Neural-network predictions for real and hypothetical materials (not calculations).

crystal  space group  case  functional  remark  result
amorphous 71.8SiO2-20.5Na2O-7.7B2O3 (mol%)  -  -  ML-r²SCAN+rVV10  a learned potential made the glass  Young's modulus 46.7 GPa
orthorhombic NiSc2Si  Amm2  -  ML-r²SCAN+rVV10  -  predicted bandgap 0.00 eV
monoclinic PdLa2Sb  P21/m  -  ML-r²SCAN+rVV10  -  predicted bandgap 0.00 eV
orthorhombic LiMgP  Pnma  P monovacancy (V_P), under the most favorable growth conditions for the defect  ML-r²SCAN with HSE06 band edges  further charges may be stable  formation energy with the Fermi level at midgap 0.88 eV
Fr2RbLi6Sb3Br18  R32  -  ML-r²SCAN+rVV10  -  effective hole mass 3.6 m₀
Ag2SO4(001) with a BAsO4(100) overlayer  -  -  ML-r²SCAN+rVV10 with HSE06 band edges  -  band offset VBM(BAsO4) − VBM(Ag2SO4) -3.41 eV
Ti3Cu/a-Al2O3 stack  -  -  ML-DFT (r2SCAN)  a learned potential made the glass  ideal work of separation with unrelaxed surfaces 3.44 J/m²
WSi2(101)/SnTe(110) junction  -  -  ML-r²SCAN+rVV10  this method failed a lab check  ideal work of separation (W_sep) 1.23 J/m²
lithium niobate-type magnesium metagermanate  -  substitutional Cl impurity at the O site (Cl_O)  ML-hybrid DFT (HSE06)  further charges may be stable  transition level ε(0/-1) measured from the VBM 4.77 eV
YAu on BAs(110)  -  -  ML-DFT (r2SCAN)  -  specific interfacial energy -0.26 J/m²
Co(0001) on Y2SiO5(−111) (X2 oxyorthosilicate structure)  -  -  ML-r²SCAN+rVV10 with HSE06 band edges  -  n-type Schottky barrier height 2.95 eV
stack with a mixed oxide of boron (50%) and protactinium (50%) between amorphous SiO2 and amorphous HfO2  -  -  ML-DFT (r2SCAN)  a learned potential made the glass; this method failed a lab check; the HfO2 is largely crystalline  ΔVt -0.238 V
amorphous Ti26Ga45Se29  -  -  ML-r²SCAN+rVV10  a learned potential made the glass  per-atom formation energy -0.47 eV atom⁻¹
orthorhombic Sn2Pd3P  Cmc21  -  ML-DFT (r2SCAN)  -  predicted bandgap 0.00 eV
Mn2Ti2O7  C2/m  -  ML-DFT (r2SCAN)  without LO-TO splitting  top zone-centre optical mode 868 1/cm
cubic Ni3Ge  Pm-3m  -  ML-DFT (r2SCAN)  -  average linear thermal expansion coefficient at room temperature 12.2 ×10⁻⁶ K⁻¹